- C₂₄H₄₂As₂Br₂Pd (P1̄): ML-r²SCAN+rVV10 m_h* (DOS) 12.8 m_e